Within ML-DFT (r2SCAN), a stack with a mixed oxide of gadolinium (50%) and lutetium (50%) between amorphous SiO2 and amorphous HfO2 at a coverage of 10.9×10¹⁴ cations/cm² (remark: a learned potential made the glass; this method failed a lab check; the HfO2 is largely crystalline) is found to have a Vth shift of -0.345 V. amorphous SiO2/HfO2 with an oxide layer of 50% Al and 50% Ta, at 10.9×10¹⁴ cations/cm² was studied in ML-DFT (r2SCAN) (remark: a learned potential made the glass; this method failed a lab check; the HfO2 is largely crystalline), where its Vth shift equals 0.065 V. Within ML-DFT (r2SCAN), a-SiO2/a-HfO2 (oxide layer: 75% Gd + 25% Ba) (remark: a learned potential made the glass; this method failed a lab check; the HfO2 is largely crystalline) is found to have a Vth shift of -0.748 V. Within ML-DFT (r2SCAN), amorphous SiO2/HfO2 with an oxide layer of Sm, at 3.6×10¹⁴ cations/cm² (remark: a learned potential made the glass; this method failed a lab check; the HfO2 is largely crystalline) is found to have a Vth shift of -0.492 V. a-SiO2/a-HfO2 (oxide layer: 75% Ca + 25% W) was studied in ML-DFT (r2SCAN) (remark: a learned potential made the glass; this method failed a lab check; the HfO2 is largely crystalline), where its Vth shift equals -0.674 V. Within ML-DFT (r2SCAN), a-SiO2/a-HfO2 (oxide layer: 75% Tc + 25% Nb) (remark: a learned potential made the glass; this method failed a lab check; the HfO2 is largely crystalline) is found to have a Vth shift of -0.192 V. Within ML-DFT (r2SCAN), a stack with a mixed oxide of germanium (50%) and sodium (50%) between amorphous SiO2 and amorphous HfO2 at a coverage of 3.6×10¹⁴ cations/cm² (remark: a learned potential made the glass; this method failed a lab check; the HfO2 is largely crystalline) is found to have a Vth shift of -0.867 V. a-SiO2/a-HfO2 (oxide layer: 75% Sr + 25% Ce) was studied in ML-DFT (r2SCAN) (remark: a learned potential made the glass; this method failed a lab check; the HfO2 is largely crystalline), where its Vth shift equals -0.912 V. a-SiO2/a-HfO2 (oxide layer: 75% Al + 25% In) was studied in ML-DFT (r2SCAN) (remark: a learned potential made the glass; this method failed a lab check; the HfO2 is largely crystalline), where its Vth shift equals 0.093 V. amorphous SiO2/HfO2 with an oxide layer of 75% La and 25% Cs was studied in ML-DFT (r2SCAN) (remark: a learned potential made the glass; this method failed a lab check; the HfO2 is largely crystalline), where its Vth shift equals -0.960 V. Within ML-DFT (r2SCAN), a-SiO2/a-HfO2 (oxide layer: 75% Y + 25% In) (remark: a learned potential made the glass; this method failed a lab check; the HfO2 is largely crystalline) is found to have a Vth shift of -0.330 V. a-SiO2/a-HfO2 (oxide layer: 75% La + 25% Tl) was studied in ML-DFT (r2SCAN) (remark: a learned potential made the glass; this method failed a lab check; the HfO2 is largely crystalline), where its Vth shift equals -0.785 V.